Compound & Space group & System & Method & Remark & Result \\
\hline
Nb2SnHgO8 & #148 & - & ML-r2SCAN & without LO-TO splitting & ω$_{max}$(Γ) 815 1/cm \\
TaB2(10-12)/Cu2ZnGeS4(001) interface & - & - & ML-r2SCAN+rVV10 with HSE06 band edges & this method failed a lab check & n-type SBH 0.76 eV \\
LaNbO$_{4}$ & Pnc2 & Nb on the La site (NbLa) & ML-HSE06 & further charges may be stable & transition level ε(+1/0) measured from the VBM 4.05 eV \\
melt-quenched amorphous titanium yttrium oxide (Ti$_{0.61}$Y$_{0.39}$O$_{1.805}$) & - & - & ML-r2SCAN & a learned potential made the glass & static k value 25.2 \\